Estimates, from a fitted model

For each compound: ML-estimated fundamental band gap [eV]; ML-estimated melting point [K]; ML-estimated low-frequency dielectric constant
MnBC₅Br₂O₅ is 3.8 740 3.93
Ba₂ZnNa₂(SeO)₂ (space group I4/mmm) is 3.0 1400 14.5
InAs₀.₂₃Sb₀.₇₇ is 0.13 870 16.2
AgSb₅S₈ is 1.5 800 61
EuTa₀.₀₂Nb₀.₉₈O₄ is 4.5 2000 18.8
LaBiTeSe0.85S0.15O is 0.30 1400 62
Sr₂As₂S₃O₂ is 2.7 1000 15.0
InSb₀.₉Ga₀.₁ is 0.22 710 21.0
K₀.₇₂Rb₀.₀₈Fe₁.₆Se₂ is 0.61 1100 11.9
Be₂Si₃Sn₃Te₉S₂ is 0.9 940 22.7
AgZn2InSe4 is 1.4 1300 9.8
CsLaZnS₃ is 3.5 1400 11.1
Cs3Au1.95Bi0.05Cl9 (space group P321) is 2.0 640 5.4
Al0.25Ga0.75AgSeS is 2.4 1100 9.0
Rb3In5CuTe6O22 is 3.0 1200 11.6
KBiSe₁.₉₇O₀.₀₃ is 0.9 1100 40.7
RbTe4NO11 is 3.0 820 16.7
TbCsGeS₄ is 3.2 1300 10.5
ScGa₀.₀₁Al₀.₉₉N₂ is 3.6 2400 22.9
Cl0.85Br0.15 (space group Cmce) is 2.8 190 3.56
Tl₀.₈₇In₀.₈Sn₀.₁₃Se₂ is 1.7 910 25.4
RbPrTe₂O₆ is 3.5 1200 13.0
MgP0.2As1.8 is 1.5 1000 14.4
Fe₂Cu₃P₄O₁₆ is 2.3 1300 9.3